Estimated by a model fitted to DFT

ML-predicted r2SCAN+rVV10 predicts that P3221 SiO2(01-11) on P21/c Pb2O3(100) has a work of separation of 0.82 J/m².
ML-predicted r2SCAN+rVV10 gives Ca4Bi2O(001) [I4/mmm] covered by ScPt3(111) [Pm-3m] (remark: this method failed a lab check: work of separation) a work of separation of 1.68 J/m².
ML-predicted r2SCAN+rVV10 gives Pa-3 PdSb2(111) on P-3m1 MgO2H2(0001) (remark: this method failed a lab check: work of separation) a work of separation of 0.38 J/m².
ML-predicted r2SCAN+rVV10 gives NaMgF3(001) [Pnma] covered by BaSiN2(010) [Cmce] a work of separation of 0.4 J/m².
ML-predicted r2SCAN+rVV10 predicts that BaBiO3(111) [C2/m] covered by CsF(110) [Fm-3m] has a work of separation of 0.89 J/m².
ML-predicted r2SCAN+rVV10 predicts that Ir(111) on a B-terminated NbB2(0001) substrate (remark: this method has passed no lab check, and failed one on pairs that react) has a work of separation of 4.48 J/m².
ML-predicted r2SCAN+rVV10 predicts that CuZn(110) on a rutile-structured TiO2(101) substrate (remark: this method failed a lab check: a work of adhesion's change between two substrates) has a work of separation of 0.94 J/m².
ML-predicted r2SCAN+rVV10 predicts that Ca(001) on TiSi(210) (FeB structure) (remark: this method has passed no lab check, and failed one on pairs that react) has a work of separation of 1.78 J/m².
ML-predicted r2SCAN+rVV10 predicts that Ba2ZnN2(001) [I4/mmm] covered by Ir2Si(001) [Pnma] (remark: this method failed a lab check: work of separation) has a work of separation of 2.09 J/m².
ML-predicted r2SCAN+rVV10 predicts that Cmce P(010) on Fdd2 Ag2O3(010) has a work of separation of 4.27 J/m².
ML-predicted r2SCAN+rVV10 gives Ti3Se4(10-10) [P63/m] covered by Hf3Ge2(110) [P4/mbm] a work of separation of 2.64 J/m².
ML-predicted r2SCAN+rVV10 predicts that Re(10-10) [P63/mmc] covered by PdSb2(111) [Pa-3] has a work of separation of 2.96 J/m².